LiBi$_2$O$_2$(PO$_4$) (space group Fmm2, No. 42)
functional: ML-G0W0 with spin-orbit coupling
estimated bandgap: 4.17 eV

ZnBCoTe$_3$S (space group P1, No. 1)
functional: ML-HSE06 hybrid DFT
estimated bandgap: 0.63 eV

NaY$_6$HgRuBr$_{13}$ (space group C222$_1$, No. 20)
functional: ML-HSE06 hybrid DFT
estimated bandgap: 1.24 eV

InOCl (space group Pmmn, No. 59)
functional: ML-HSE06 hybrid DFT
estimated bandgap: 3.96 eV